Neural-network predictions for possibly hypothetical materials (not first-principles results).

Within ML-r2SCAN+rVV10 with HSE06 band edges, Pnma Bi2S3(100) grown on P42/mnm MgTa2O6(100) is found to have a valence offset (film less substrate) of 1.97 eV.
amorphous Al84Sr16 oxide was studied in ML-r2SCAN+rVV10 (remark: a learned potential made the glass), where its density equals 3.33 g/cm³.